Rough figures, taken from calculations and perturbed at random.

Q: What is the approximate HSE06 metastable (3+/2+) triple donor level below the conduction band for F on N's site next to Ge on Ga's site in wurtzite GaN (P63mc)? A: about 1.17 eV.
In approximate HSE06, the metastable (5+/4+) transition level below the conduction band associated with a pair made of carbon incorporated on the oxygen sublattice and magnesium incorporated on the aluminum sublattice in sapphire (Al<sub>2</sub>O<sub>3</sub>) (remark: C_O–Mg_Al(+5) may not be converged) is 6.11 eV.
For La on Zr's site next to Sc on Hf's site in HfZrO4 (Pc, an ordered alloy), we find the approximate HSE06 metastable (0/−) acceptor level below the conduction band to be 4.2 eV.
For a pair made of fluorine incorporated on the oxygen sublattice and an yttrium-site vacancy in cubic Y<sub>2</sub>O<sub>3</sub> (Ia-3) (remark: the host may rearrange around F_O–v_Y(+1)), approximate HSE06 gives the metastable (+/0) donor level below the conduction band as 4.2 eV.
The approximate HSE06 prediction for the metastable (3−/4−) transition level below the conduction band of a pair made of silicon incorporated on the scandium sublattice and silicon incorporated on the scandium sublattice in C-type Sc<sub>2</sub>O<sub>3</sub> (remark: some electrons of Si_Sc–Si_Sc(-4) may be the host's own) is 1.1 eV.
Going by approximate HSE06, the metastable (2+/+) double donor level below the conduction band for a pair made of chlorine incorporated on the oxygen sublattice and an interstitial hydrogen atom in α-Al<sub>2</sub>O<sub>3</sub> should be about 1.41 eV.
This section concerns a pair made of scandium incorporated on the hafnium sublattice and tantalum incorporated on the hafnium sublattice in ferroelectric orthorhombic HfO<sub>2</sub> (remark: some electrons of Sc_Hf–Ta_Hf(-8) may be the host's own; Sc_Hf–Ta_Hf(-8) may not be converged), whose metastable (7−/8−) transition level below the conduction band in approximate HSE06 is about 0.4 eV.
Result for a pair made of indium incorporated on the gallium sublattice and oxygen incorporated on the arsenic sublattice in zinc-blende GaAs, approximate HSE06 level, metastable (+/0) donor level below the conduction band: -0.2 eV.
Approximate HSE06 | C on O's site next to Y on Al's site in α-Al2O3 (R-3c) (remark: C_O–Y_Al(+6) may not be converged; the host may rearrange around C_O–Y_Al(+6)) | metastable (6+/5+) transition level below the conduction band | about 6.70 eV
Approximate HSE06 predicts the metastable (+/0) donor level below the conduction band for a pair made of indium incorporated on the cadmium sublattice and indium incorporated on the cadmium sublattice in zinc-blende CdTe (F-43m) to be about -0.7 eV.
Within approximate HSE06, the metastable (2+/+) double donor level below the conduction band for a pair made of nitrogen incorporated on the oxygen sublattice and silicon incorporated on the germanium sublattice in tetragonal GeO<sub>2</sub> comes to 3.03 eV.
Modelling a pair made of aluminum incorporated on the gallium sublattice and an oxygen-site vacancy in β-Ga<sub>2</sub>O<sub>3</sub> with approximate HSE06, one finds that the metastable (+/0) donor level below the conduction band is 1.68 eV.
As for a pair made of sulfur incorporated on the nitrogen sublattice and a native nitrogen interstitial in w-AlN, the metastable (0/−) acceptor level below the conduction band with approximate HSE06 comes out at about 0.60 eV.
For the metastable (4+/3+) transition level below the conduction band for a pair made of germanium incorporated on the lanthanum sublattice and nitrogen incorporated on the oxygen sublattice in A-La<sub>2</sub>O<sub>3</sub>, the approximate HSE06 value is 3.9 eV.
Entry for a pair made of fluorine incorporated on the oxygen sublattice and a native oxygen interstitial in α-Al<sub>2</sub>O<sub>3</sub> (R-3c) (remark: the host may rearrange around F_O–O_i(+1); F_O–O_i(0) has rearranged away from the named sites): approximate HSE06 metastable (+/0) donor level below the conduction band = 4.49 eV.
The approximate HSE06 value of the metastable (5+/4+) transition level below the conduction band for a pair made of nitrogen incorporated on the oxygen sublattice and an oxygen-site vacancy in rock-salt MgO (remark: N_O–v_O(+5) may not be converged) is about 6.1 eV.
System: Hf on Ge's site next to a vacancy of Ge in alpha-quartz GeO2 (P3121) (remark: Hf_Ge–v_Ge(-4) may not be converged); functional: approximate HSE06; metastable (3−/4−) transition level below the conduction band: 1.48 eV.
